| crystal | method | remark | electron barrier height [eV] |
|---|---|---|---|
| ErGa2/GaN(0001) | ML-r2SCAN with HSE06 band edges | this method failed a lab check; 4f levels left out | 0.82 |